Estimates, from a fitted model

ML-estimated Young's modulus [GPa]:
Hf₀.₈₆Ir₀.₁₄C = 410
ZnFeAs = 120
B3H20N3O3 = 20
Ti0.45Ni1.55 = 240
Sr₃W₂N₆ = 150
K₃LuAs₂O₈ = 71
C5Ti4Zr = 430
Ca2ZrSi2Cu = 110
O₀.₁In₀.₉ = 29
Mn₀.₀₀₉Fe₀.₉₈₃Cu₀.₂₀₀₇Ni₁.₈₀₆₃ = 190
CSN = 14
IrNbSe2O8 (P42/mnm) = 100
Zn0.98Mg0.02Se = 73
Pr₂Fe₁₂Se₇ = 100
Ti₂Al₀.₁₂Ga₀.₈₈C = 260
Zr2.28Ni2Sn0.72 = 170
Hf₄AlC₃ = 310
Mg₂MoH₁₂C₅ = 38
MoNbNd = 90
Y₂S₁₇ = 24
ScLa₂Ru₂ = 63
Ti₃BCN = 430
CaCo₀.₂Ni₁.₈As₂ = 100
K₂H₁₈SeO₉ = 25